# Surrogate-model predictions for known or invented materials (not calculations)

Li3Ni5Zn41Zr3 (C2/m, #12) by ML-r2SCAN meta-GGA => predicted band gap 0.00 eV
AlFeGaInO6 (P3m1, #156) by ML-r2SCAN meta-GGA => predicted band gap 1.55 eV